Machine-learning estimates, not calculations

formula	system	functional	remark	result
baddeleyite-type HfO₂	tantalum–manganese complex (Ta_Hf–Mnᵢ)	surrogate HSE06	shallow levels aren't counted	ε(−1/−2) − Ev 5.32 eV
c-BN	zirconium–carbon complex (Zr_B–Cᵢ)	ML-predicted HSE06	shallow levels aren't counted	ε(0/−1) − Ev 3.75 eV